Estimated by a model fitted to DFT

At the ML-estimated r2SCAN+rVV10 level, SrHfO3(101) with a Pb2OClF(010) overlayer shows a W_sep of 0.54 J/m².